# Values estimated by a neural network for possibly hypothetical materials (not first-principles results)

crystal, symmetry, method, effective mass of electrons along the crystallographic c axis [m₀]
LiAgBr2, P3m1, ML-r2SCAN+rVV10, 0.37
NpSe₃, #14, ML-r2SCAN+rVV10, 2.76
AtBrN₂Sr₄, #166, ML-r2SCAN+rVV10, 0.56
CeF₈Li₂Mo, #2, ML-r2SCAN+U, 22.4
MgIBr, P21/c, ML-r2SCAN+U+rVV10, 0.37
AlMnS₇Sm₃, #173, ML-r²SCAN, 1.56
ClErO₈Pd₃Se₂, #59, ML-r²SCAN, 1.46
CdCs₃F₉Mg₂, #164, ML-r²SCAN, 0.60
C19H16ClRh, C2, ML-r2SCAN+rVV10, 5.9
AgOSSc, #54, ML-r²SCAN, 1.06
AtBr₂Tl₃, #71, ML-r2SCAN+rVV10, 0.29
FHfLaO₃, #7, ML-r²SCAN, 3.4
BiBr₆CdF₆Rb₅Tl, #2, ML-r²SCAN, 1.78
As₂CaGa₂MgS₈, #13, ML-r2SCAN+rVV10, 1.29
Na2AlGaSe4O12, Pnma, ML-r²SCAN, 2.10
Cs₂Na₂Te₄Zr, #21, ML-r2SCAN+rVV10, 1.00
F₂₅Fe₅In₃Sc₂, #1, ML-r2SCAN+U, 1.54
TmPuMn2CoO10, Amm2, ML-r²SCAN, 7.9
CaGe₂O₁₂SrW₂, #163, ML-r²SCAN, 13.3
BaO₈Si₂Sr₃, #51, ML-r²SCAN, 0.54
CaMgO₁₂Rb₄Ti₄, #12, ML-r²SCAN, 4.6
In5As11O24, C2, ML-r²SCAN, 1.71
AlInO₆W, #15, ML-r²SCAN, 1.09
YSc(PS4)2, I-4m2, ML-r²SCAN, 1.77